Estimated by a model fitted to DFT

1. 4H-SiC, Al–Pt complex (Al(Si)–Pt(Si)): ML-HSE06 pair binding energy (energy cost of separating the pair) for neutral pair from neutral constituents 0.73 eV
2. monoclinic HfO2 (P21/c), Y on Hf's site next to interstitial O: estimated HSE06 pair binding energy (energy cost of separating the pair) for neutral pair from neutral constituents 1.08 eV
3. α-Al2O3, Ca–Sc complex (Ca(Al)–Sc(Al)): ML-HSE06 pair binding energy (energy cost of separating the pair) for Ca(Al)^{2+} + Sc(Al)^{0} -> (Ca(Al)–Sc(Al))^{2+} 0.24 eV
4. wurtzite GaN (P6_3mc), Ca–Nb complex (Ca(Ga)–Nb(Ga)): estimated HSE06 pair binding energy (energy cost of separating the pair) for Ca(Ga)^{-} + Nb(Ga)^{2+} -> (Ca(Ga)–Nb(Ga))^{+} 1.23 eV